Estimates for ideal, clean interfaces

According to surrogate r²SCAN+rVV10, the hexagonal V2AlC (0001)/SiO2 (001) (P4_12_12) interface (remark: this method failed a lab check: work of separation) has a work of separation of 2.87 J m⁻².
According to surrogate r²SCAN+rVV10, the cubic Sc3InN (110)/orthorhombic Ti9Se2 (010) interface has a work of separation of 1.86 J m⁻².
According to surrogate r²SCAN+rVV10, the cubic Al (100)/cubic ScPdSb (100) interface (remark: this method failed a lab check: work of separation) has a work of separation of 2.03 J m⁻².
At the surrogate r²SCAN+rVV10 level, R-3m Sb(0001) on Pmmn Cu3Sn(001) shows a work of separation of 0.64 J m⁻².
At the surrogate r²SCAN+rVV10 level, P-3m1 HfTe2(0001) on R-3 CrBr3(0001) (remark: this method failed a lab check: work of separation) shows a work of separation of 0.2 J m⁻².
At the surrogate r²SCAN+rVV10 level, the trigonal Ta2N (10-10)/tetragonal NiSi3P4 (102) interface (remark: this method failed a lab check: work of separation) shows a work of separation of 2.81 J m⁻².
At the surrogate r²SCAN+rVV10 level, the cubic LaSn3 (100)/cubic Cu (100) interface shows a work of separation of 2.25 J m⁻².
According to surrogate r²SCAN+rVV10, the hexagonal BaAg5 (11-21)/cubic HoHg (100) interface has a work of separation of 2.19 J m⁻².
According to surrogate r²SCAN+rVV10, the cubic Ir2P (110)/tetragonal WSi2 (110) interface has a work of separation of 4.33 J m⁻².
At the surrogate r²SCAN+rVV10 level, the orthorhombic VB (111)/orthorhombic Pd7Se4 (010) interface shows a work of separation of 3.03 J m⁻².
According to surrogate r²SCAN+rVV10, the orthorhombic Ba2ZnAs2 (010)/cubic Ge (110) interface has a work of separation of 0.77 J m⁻².
According to surrogate r²SCAN+rVV10, the cubic ZnS (100)/orthorhombic K2S3 (010) interface has a work of separation of 0.79 J m⁻².
According to surrogate r²SCAN+rVV10, a K (110) coating on Ti-terminated 312 MAX-type Ti3AlC2 (0001) (remark: this method has passed no lab check, and failed one on pairs that react) has a work of separation of 0.85 J m⁻².
At the surrogate r²SCAN+rVV10 level, the hexagonal MnBi (10-10)/cubic TiC (100) interface shows a work of separation of 1.18 J m⁻².
At the surrogate r²SCAN+rVV10 level, the orthorhombic LaRh (010)/rhombohedral Ag3AsS3 (11-20) interface (remark: this method failed a lab check: work of separation) shows a work of separation of 1.95 J m⁻².
According to surrogate r²SCAN+rVV10, Pm-3n W(110) on Pm-3m Sr3BiN(110) (remark: this method failed a lab check: work of separation) has a work of separation of 2.46 J m⁻².
According to surrogate r²SCAN+rVV10, the rhombohedral CaCN2 (01-12)/monoclinic SrBi2O4 (100) interface has a work of separation of 0.37 J m⁻².
At the surrogate r²SCAN+rVV10 level, the cubic HfRu (111)/orthorhombic Cu3Sn (100) interface shows a work of separation of 3.54 J m⁻².
At the surrogate r²SCAN+rVV10 level, the orthorhombic Ru5Si3 (110)/cubic SrTiO3 (110) interface (remark: this method failed a lab check: work of separation) shows a work of separation of 1.77 J m⁻².
At the surrogate r²SCAN+rVV10 level, the cubic YAg (110)/monoclinic CuAl (11-2) interface shows a work of separation of 2.65 J m⁻².
According to surrogate r²SCAN+rVV10, the tetragonal CoSn2 (101)/hexagonal Ni3N (11-21) interface has a work of separation of 2.74 J m⁻².
According to surrogate r²SCAN+rVV10, P63/mmc Er(0001) on P6/mmm HfB2(0001) has a work of separation of 4.97 J m⁻².
At the surrogate r²SCAN+rVV10 level, Ce(001) on Mo2N(001) (anti-anatase structure) (remark: this method has passed no lab check, and failed one on pairs that react) shows a work of separation of 3.09 J m⁻².
At the surrogate r²SCAN+rVV10 level, the tetragonal Pt2Si (100)/InSe (0001) (P6_3/mmc) interface (remark: this method failed a lab check: work of separation) shows a work of separation of 0.55 J m⁻².